Surrogate-model predictions for known or invented materials (not simulated directly).

With ML-r2SCAN+U, we obtain for CrFe₂P₂O₁₀H₂ (P-1, #2) a normalized volume derivative of the magnetic moment, (V/M)(dM/dV) of 0.07.